Output of a DFT surrogate (not first-principles results).

Calculations on BaMn<sub>2</sub>In<sub>9</sub> [P6/mmm] with ML-DFT (r2SCAN) yield a stiffness matrix element C<sub>13</sub> of 28 GPa.
Calculations on Ca<sub>3</sub>Rh<sub>7</sub>Cu<sub>2</sub> [R-3m] with ML-DFT (r2SCAN) yield a stiffness matrix element C<sub>13</sub> of 95 GPa.
With ML-DFT (r2SCAN), we obtain for Sr<sub>4</sub>Tl<sub>2</sub>N [Pc] a stiffness matrix element C<sub>13</sub> of 20 GPa.
Calculations on Ti<sub>2</sub>Ni<sub>3</sub>AuGe<sub>4</sub> [P-4m2] with ML-DFT (r2SCAN) yield a stiffness matrix element C<sub>13</sub> of 130 GPa.